compound	symmetry	case	theory	remark	result
non-crystalline Ge0.42S0.22Sn0.19Se0.17	-	-	ML-r²SCAN with HSE06's shift	a learned potential made the glass; this method failed a lab check	predicted Tauc band gap 0.59 eV
TiSiSb6	C2/m	-	ML-r²SCAN+rVV10	-	bulk modulus 53 GPa
AgZrBa8Se2S9	Pnma	-	ML-DFT (r2SCAN)	-	hole effective mass 3.6 m₀
non-crystalline silicon scandium oxynitride (Sc/(Si+Sc) = 0.05, N/(N+O) = 0.4)	-	-	ML-hybrid DFT (HSE06)	a learned potential made the glass	predicted Eg (with band tails) 4.25 eV
RbTmS2(10-14) with a BiOF(001) overlayer	-	-	ML-r²SCAN+rVV10 with HSE06 band edges	4f levels left out	VBM of BiOF relative to RbTmS2 -2.50 eV
SnAl4Mg3O11	P2_1/c	neutral v_O center, O-rich	ML-r²SCAN+rVV10	-	formation enthalpy 5.07 eV
a-Co0.74Nb0.14B0.12	-	-	ML-DFT (r2SCAN)	a learned potential made the glass	E_form 0.05 eV/atom
NbInSr2O6	Fm-3m	-	ML-hybrid DFT (HSE06)	-	predicted band-gap energy 5.26 eV